Estimates for ideal, clean interfaces

Cu(100) deposited on Ti<sub>2</sub>O(0001) by estimated r²SCAN+rVV10 => interface separation energy 4.31 J m⁻²